Estimates, from a fitted model

Columns: ML-estimated high-frequency dielectric constant; ML-estimated formation enthalpy [eV atom⁻¹]; ML-estimated static dielectric constant; ML-estimated linear thermal expansion coefficient [10⁻⁶/K]
NaPPbS4: 5.8 -0.68 22 20.3
Eu3Y7Ge4O23: 3.6 -3.32 13 5.8
In2.085Te0.06S2.94: 6.7 -0.72 18 12.5
CsSbTeS2: 6.8 -0.68 17 26.5
V2O4.5S0.5: 4.3 -2.26 9 12.1
indium gallium nitride (In0.28Ga0.72N) (P63mc): 5.4 -0.52 11 4.4
Ba0.6Zn0.4Cu2SnS4: 6.8 -0.79 11 10.9
Se3GePd: 9 -0.37 11 11.3